Properties predicted by machine learning for real and hypothetical materials:

We ran ML-r2SCAN+rVV10 on Y2CeIn3S6 (C2/m) and found that its dE_g/dP is -80 meV/GPa.
We ran ML-r2SCAN+U on Zr2P2O7 (P2/m) and found that its dE_g/dP is 10 meV/GPa.
We ran ML-r2SCAN+rVV10 on SrAg2Se2 (I41/amd) and found that its dE_g/dP is -19 meV/GPa.
When CaIn2MoO6 (P1) is calculated with ML-r2SCAN+U, the dE_g/dP is 7 meV/GPa.
When K3MoO4Cl (C2/m) is calculated with ML-r2SCAN meta-GGA, the dE_g/dP is 21 meV/GPa.
We ran ML-r2SCAN+U on Cs3Cu5O4 (P21) and found that its dE_g/dP is 39 meV/GPa.
When LiLaO2 (Pnma) is calculated with ML-r2SCAN meta-GGA, the dE_g/dP is -4 meV/GPa.
We ran ML-r2SCAN meta-GGA on NaLiC2O2 (P21/c) and found that its dE_g/dP is -11 meV/GPa.
We ran ML-r2SCAN meta-GGA on InTaF6 (R-3) and found that its dE_g/dP is -230 meV/GPa.
When CaZn(PO4)2 (C2/m) is calculated with ML-r2SCAN+U, the dE_g/dP is -3 meV/GPa.
We ran ML-r2SCAN+rVV10 on LaTeBr (Pnma) and found that its dE_g/dP is -34 meV/GPa.
When C10H8Br2BeN2S2 (C2/c) is calculated with ML-r2SCAN+rVV10, the dE_g/dP is -85 meV/GPa.
We ran ML-r2SCAN meta-GGA on CaZnNF (P4/nmm) and found that its dE_g/dP is 36 meV/GPa.
We ran ML-r2SCAN meta-GGA on NaEuO2 (Pnma) and found that its dE_g/dP is 3 meV/GPa.
When NbTl(SO4)2 (P-1) is calculated with ML-r2SCAN meta-GGA, the dE_g/dP is -45 meV/GPa.
When AgAlP2O6 (Fdd2) is calculated with ML-r2SCAN meta-GGA, the dE_g/dP is 22 meV/GPa.